tetragonal AgCoGa2 in P4/mmm, tetragonal by ML-DFT (r2SCAN) => stiffness coefficient c12 96 GPa
tetragonal CsRh2Zn2 in I4/mmm, tetragonal by ML-DFT (r2SCAN) => stiffness coefficient c12 37 GPa